Cd₀.₆₂₅Zn₀.₃₇₅Se/CdTe₀.₁₈₇₅Se₀.₈₁₂₅, coherently strained to (001)-oriented InP by ML-HSE06 with spin–orbit coupling (remark: this method failed a lab check) → VBO (Zn₀.₃₇₅Cd₀.₆₂₅Se − CdSe₀.₈₁₂₅Te₀.₁₈₇₅) -0.40 eV
AlB2-type YSi₂(101̄1) on top of cubic BaSnO₃(100), coincidence cell 3 by ML-r2SCAN+rVV10 (remark: this method failed a lab check) → work of separation W_sep 1.85 J/m^2
2L-CuPbF₄ by ML-r2SCAN+rVV10 (remark: this method failed a lab check) → ideal work of separation 0.414 J/m^2
Nb2Rh3Li [P63/mmc] by ML-r2SCAN → plasma energy ħω_p 3.86 eV
Hg₀.₁₂₅Cd₀.₈₇₅S₀.₉₃₇₅Se₀.₀₆₂₅/GaSb₀.₃₁₂₅As₀.₆₈₇₅, coherently strained to (001)-oriented In₀.₇₅Al₀.₂₅As by ML-HSE06 with spin–orbit coupling (remark: this method failed a lab check) → CBO (GaAs₀.₆₈₇₅Sb₀.₃₁₂₅ − Hg₀.₁₂₅Cd₀.₈₇₅S₀.₉₃₇₅Se₀.₀₆₂₅) 0.28 eV
α-CdP₂(100) with a tetragonal InGaP₂(100) [zincblende (110)] overlayer by ML-r2SCAN+rVV10 with HSE06 band edges → VBO (InGaP₂ − CdP₂) 0.16 eV
C₆Cl₄O₆OsW [P3₁] by ML-r2SCAN → hole mass 23.5 m0
Ca₃P₃Pt₂ [Cmcm] by ML-r2SCAN → estimated Eg 0.00 eV
SiO₂(101) (P4₁2₁2) on top of A15 Nb₃Au(111) by ML-r2SCAN+rVV10 (remark: this method failed a lab check) → work of separation W_sep 3.06 J/m^2
B2GaGe2Si [P4mm] by ML-r2SCAN → bulk modulus B 110 GPa
Cl₆MgMnTl [Cc] by ML-r2SCAN+U+rVV10 → estimated Eg 0.45 eV
LiMg₇Pd₂Sc₂ [R3m] by ML-r2SCAN → shear modulus of elasticity 24.7 GPa
HfSiO₄(101) (zircon type) with a TiAl(101) overlayer by ML-r2SCAN+rVV10 (remark: this method failed a lab check) → work of separation W_sep 1.59 J/m^2
hexagonal ZrB₂(112̄0) on top of orthorhombic RuGa₂(010) by ML-r2SCAN+rVV10 (remark: this method failed a lab check) → work of separation W_sep 3.56 J/m^2
Ga₀.₈₁₂₅In₀.₁₈₇₅Sb/Al₀.₈₇₅Ga₀.₁₂₅As₀.₃₁₂₅Sb₀.₆₈₇₅, coherently strained to (001)-oriented GaSb by ML-HSE06 with spin–orbit coupling (remark: this method failed a lab check) → CBO (Al₀.₈₇₅Ga₀.₁₂₅As₀.₃₁₂₅Sb₀.₆₈₇₅ − In₀.₁₈₇₅Ga₀.₈₁₂₅Sb) 0.35 eV
HSSeV [R3m] by ML-HSE06 → estimated Eg 1.61 eV